Calculated results with some random noise added

zinc-blende GaAs, one S atom in place of a host As atom paired with C occupying one As site at nearest-neighbour distance; approximate HSE06; neutral binding energy: 1.65 eV
4H-SiC (space group P63mc), Ge at a site normally held by Si and the C vacancy on neighbouring sites; approximate HSE06; binding energy (positive if they attract) (Ge_Si(0) + v_C(+1) → Ge_Si–v_C(+1)): 0.76 eV
hexagonal La2O3 (space group P-3m1), Sr on La's site next to Zr on La's site; approximate HSE06; binding energy (positive if they attract) (Sr_La(-1) + Zr_La(-1) → Sr_La–Zr_La(-2)): -0.08 eV
monoclinic Ga2O3, complex of beryllium on the gallium site and indium in place of one gallium atom; approximate HSE06; binding energy at E_F = mid-gap: 0.31 eV
rhombohedral LaAlO3, one Sr atom in place of a host La atom paired with one Mg atom in place of a host Al atom at nearest-neighbour distance; approximate HSE06; binding energy with pair and constituents neutral: 0.31 eV
monoclinic HfO2 (space group P21/c), complex of a Sc atom occupying a Hf site and a H interstitial; approximate HSE06; association energy for Sc_Hf(-1) + H_i(-1) → Sc_Hf–H_i(-2): 0.66 eV
zinc-blende CdTe, In_Cd-V_Te complex; approximate HSE06; complex binding energy for total charge -1: 0.95 eV
zinc-blende GaP, O on P's site next to a vacancy of Ga; approximate HSE06 (remark: v_Ga can rearrange into a lower defect); charge-neutral pair binding energy: 2.61 eV
cuprite Cu2O, Mg_Cu-N_O complex; approximate HSE06 (remark: Mg_Cu–N_O(0) has rearranged away from the named sites); binding energy (positive if they attract) (between neutral defects): 1.81 eV
β-Si3N4, Mg at a site normally held by Si paired with a single B atom replacing Si at nearest-neighbour distance; approximate HSE06 (remark: the host may rearrange around B_Si–Mg_Si(+1)); pair binding energy at total charge +1: 1.19 eV
wurtzite GaN, Cd on Ga's site next to Li on Ga's site; approximate HSE06 (remark: the host may rearrange around Cd_Ga–Li_Ga(0)); neutral complex dissociation energy: 1.53 eV
wurtzite ZnO, N occupying one O site in the first coordination shell of Al substituting for Zn; approximate HSE06; charge-conserving binding energy for Al_Zn(+1) + N_O(0) → Al_Zn–N_O(+1): -0.23 eV
rock-salt MgO, V_Mg-V_O complex; approximate HSE06; energy gain upon v_Mg(-1) + v_O(+2) → v_Mg–v_O(+1): 2.19 eV
bixbyite In2O3, complex of the Hf_In substitutional defect and the Sn-on-In substitution at nearest-neighbour separation; approximate HSE06; defect-pair binding energy for Hf_In(+1) + Sn_In(+1) → Hf_In–Sn_In(+2): -0.1 eV
Hf0.5Zr0.5O2 in hafnia's polar orthorhombic form, with Hf and Zr in alternate (001) planes, N on O's site next to Y on Zr's site; approximate HSE06; binding energy (positive if they attract) (N_O(-1) + Y_Zr(-1) → N_O–Y_Zr(-2)): -0.37 eV
rutile SnO2, Al_Sn-N_O pair; approximate HSE06 (remark: Al_Sn–N_O(+3) has rearranged away from the named sites; N_O(+4) may not be converged; the host may rearrange around N_O(+4)); defect-pair binding energy for Al_Sn(-1) + N_O(+4) → Al_Sn–N_O(+3): 4.05 eV
hafnon, HfSiO4, 1NN complex of the Hf vacancy with the Si_Hf substitutional defect; approximate HSE06; neutral complex dissociation energy: 2.03 eV
α-Al2O3, Ti-on-Al substitution with a single Mg atom replacing Al as its nearest neighbour; approximate HSE06; complex binding energy for total charge -1: 0.08 eV
tetragonal SrTiO3 (space group I4/mcm), Mg on Ti's site next to Na on Sr's site; approximate HSE06 (remark: sensitive to the host's soft mode; the perfect host can distort, which the reference lacks; the host may rearrange around Mg_Ti–Na_Sr(0); the host may rearrange around Mg_Ti(0)); binding energy of the pair in charge state 0: 0.19 eV
silicon, Zn_Si substitutional defect with an extra Fe atom between lattice sites as its nearest neighbour; approximate HSE06; fixed-charge binding energy for Zn_Si(-1) + Fe_i(+1) → Zn_Si–Fe_i(0): 1.32 eV
wurtzite AlN, C_N-Li_Al complex; approximate HSE06 (remark: C_N–Li_Al can rearrange into a lower defect); energy released by the reaction C_N(-1) + Li_Al(-1) → C_N–Li_Al(-2): 0.84 eV
monoclinic ZrO2, nearest-neighbor pair of Ga at a Zr site and a F_O substitution; approximate HSE06; binding energy, neutral complex from neutral partners: 4.82 eV
quartz (SiO2) (space group P3221), C on O's site next to F on O's site; approximate HSE06 (remark: C_O–F_O(0) has rearranged away from the named sites); binding energy (positive if they attract) (C_O(-1) + F_O(+1) → C_O–F_O(0)): 4.55 eV
tetragonal GeO2, F on O's site next to N on O's site; approximate HSE06; complex binding energy for total charge 0: 0.9 eV
c-BN, O_N-V_B complex; approximate HSE06; charge-neutral pair binding energy: 5.64 eV
diamond, complex of Mg at a C site and Sn at a C site; approximate HSE06; binding energy of the complex formed via Mg_C(+1) + Sn_C(0) + h⁺ → Mg_C–Sn_C(+2): 4.94 eV
2H-MoS2 (space group P63/mmc), Cl at a S site next to a V_S vacancy; approximate HSE06 (remark: Cl_S–v_S(+1) has its parts in two layers); binding energy when E_F lies at the valence band's top: 0.13 eV